Estimated by a model fitted to DFT

film of Pm-3m CsCl(110) on P-42₁m BaS₃(001)
functional: ML-predicted r²SCAN+rVV10
W_sep: 0.18 J/m²

Fm-3m La(100) on Im-3m W(110)
functional: ML-predicted r²SCAN+rVV10
W_sep: 3 J/m²

film of Pm-3n Mo₃Ga(110) on I4₁/a SrWO₄(112)
functional: ML-predicted r²SCAN+rVV10
remark: this method failed a lab check: work of separation
W_sep: 1.47 J/m²

film of Fd-3m YIr₂(110) on P6₃/mmc Ta₄AlC₃(0001)
functional: ML-predicted r²SCAN+rVV10
W_sep: 5.05 J/m²

film of P2₁/c MoO₂(10-1) on I4/mcm Nb₅Ge₃(101)
functional: ML-predicted r²SCAN+rVV10
W_sep: 2.95 J/m²

film of Cmcm ZrSi(001) on I4/mmm NbGa₃(001)
functional: ML-predicted r²SCAN+rVV10
W_sep: 2.8 J/m²

film of P4/mmm CoPt(101) on P6₃/mmc Tl(10-11)
functional: ML-predicted r²SCAN+rVV10
W_sep: 2.17 J/m²

TiN(001) on Ti2N(111) (anti-rutile structure)
functional: ML-predicted r²SCAN+rVV10
remark: this method has passed no lab check, and failed one on pairs that react
W_sep: 2.48 J/m²

film of P6₃/mmc Hf₂S(10-12) on P4₂/nmc Nb₄O₅(100)
functional: ML-predicted r²SCAN+rVV10
W_sep: 3.52 J/m²

film of Pm-3m AuZn(100) on Pm-3n V₃Sn(100)
functional: ML-predicted r²SCAN+rVV10
W_sep: 3 J/m²

R-3m BaSiF6(11-20) on Pmn21 Te2SO7(010)
functional: ML-predicted r²SCAN+rVV10
W_sep: 0.19 J/m²

film of Pm-3m ThRh₃(110) on F-43m GaAs(100)
functional: ML-predicted r²SCAN+rVV10
remark: this method failed a lab check: work of separation
W_sep: 3.33 J/m²

P42/n Zr3Si(100) on Pm-3m Cu3Au(110)
functional: ML-predicted r²SCAN+rVV10
W_sep: 3.59 J/m²

Cmcm TaB(001) on Pm-3m TbZn(111)
functional: ML-predicted r²SCAN+rVV10
W_sep: 3.36 J/m²

film of Cc Ga₂Se₃(010) on I-42d CuAlS₂(101)
functional: ML-predicted r²SCAN+rVV10
W_sep: 0.47 J/m²

P21/c MoO2(100) on Im-3m Fe(110)
functional: ML-predicted r²SCAN+rVV10
W_sep: 2.68 J/m²

film of I4/mcm CuAl₂(101) on P6₃/mmc Cd(0001)
functional: ML-predicted r²SCAN+rVV10
W_sep: 1.36 J/m²

film of Pm-3m TiRu(100) on Pm-3m ZrIr₃(111)
functional: ML-predicted r²SCAN+rVV10
W_sep: 5 J/m²

P63/mmc Co(10-10) on Pm-3m Sc3InN(110)
functional: ML-predicted r²SCAN+rVV10
W_sep: 2.97 J/m²

film of Fd-3m ZrMo₂(100) on I4mm BaSrTi₂O₆(110) [perovskite (100)]
functional: ML-predicted r²SCAN+rVV10
remark: this method failed a lab check: work of separation
W_sep: 3.16 J/m²

Pm-3m ThRh3(111) on I-42d SiO2(101)
functional: ML-predicted r²SCAN+rVV10
remark: this method failed a lab check: work of separation
W_sep: 2.45 J/m²

P63/mmc Ta2AlC(0001) on I4/mcm Zr2Si(101)
functional: ML-predicted r²SCAN+rVV10
W_sep: 4.15 J/m²

film of Pnma NiGe(101) on F-43m AlP(111)A
functional: ML-predicted r²SCAN+rVV10
remark: this method failed a lab check: work of separation
W_sep: 1.74 J/m²

film of Fm-3m Rh(111) on P6/mmm YB₂(10-11)
functional: ML-predicted r²SCAN+rVV10
W_sep: 4.2 J/m²

film of Pnnm Ti₂Se(110) on P6₃/mmc Zn(0001)
functional: ML-predicted r²SCAN+rVV10
W_sep: 2.34 J/m²

film of C2/m TaSb₂(001) on P-4m2 Si₃Ge(210) [diamond structure (310)]
functional: ML-predicted r²SCAN+rVV10
remark: this method failed a lab check: work of separation
W_sep: 2.65 J/m²

film of Pm-3m ScRh₃(111) on Pm-3m ScAl₃(111)
functional: ML-predicted r²SCAN+rVV10
W_sep: 4.62 J/m²

P63/mmc NbSe2(0001) on P-31m SrSb2O6(11-20)
functional: ML-predicted r²SCAN+rVV10
remark: this method failed a lab check: work of separation
W_sep: 0.33 J/m²

film of Sc(0001) on Al-ended 211 MAX-type Nb₂AlC(0001)
functional: ML-predicted r²SCAN+rVV10
remark: this method has passed no lab check, and failed one on pairs that react
W_sep: 3.32 J/m²

film of I4/mcm Hf₂Si(101) on P6₃/mmc Mg(0001)
functional: ML-predicted r²SCAN+rVV10
W_sep: 1.93 J/m²

film of P6₃/mmc RhTe(10-10) on C2/m Gd₃BiO₃(100)
functional: ML-predicted r²SCAN+rVV10
remark: this method failed a lab check: work of separation
W_sep: 1.21 J/m²

I4/mmm PbF4(001) on P4/mmm K2PtCl4(001)
functional: ML-predicted r²SCAN+rVV10
W_sep: 0.41 J/m²